# Learned estimates of DFT results for real and hypothetical materials

With ML-r2SCAN+rVV10 with HSE06 band edges, we obtain for an Ag (110)/InS (010) Schottky contact, coincidence cell 3 (remark: this method failed a lab check) a Schottky barrier Φn of 0.94 eV.